Learned estimates of DFT results for materials that may not exist:

Task: estimate the ML-r2SCAN result for a neutral missing chromium atom (v(Cr)) in lanthanum chromium thorium nitride LaCr2Th2N6 [I4/mmm] (Cr-rich).
Answer: ΔE_f 2.8 eV

Task: estimate the ML-r²SCAN+rVV10 with HSE06 band edges result for tetragonal PbClF(001) covered by orthorhombic Sb2Se3(101).
Answer: band offset VBM(Sb2Se3) − VBM(PbClF) 2.0 eV

Task: estimate the ML model of a dielectric-dependent hybrid+SOC result for a β-Al0.75In0.25GaO3/β-Al1.25In0.25Ga0.5O3 heterostructure on a (010) β-Ga2O3 substrate (remark: this method failed a lab check).
Answer: band offset VBM(β-Al0.75In0.25GaO3) − VBM(β-Al1.25In0.25Ga0.5O3) 0.2 eV

Q: What does ML-r²SCAN+rVV10 give for amorphous In29Sn28Ga22Mg21 oxide (remark: a learned potential made the glass)?
A: The energy of formation from the elements is -2.0 eV per atom.